Estimated by a model fitted to DFT

According to surrogate HSE06, a complex of an interstitial Cu atom and the N interstitial at nearest-neighbour separation in monoclinic HfO2 (P21/c) (remark: shallow levels aren't counted) has a E_C − ε(+2/+1) of 3.52 eV.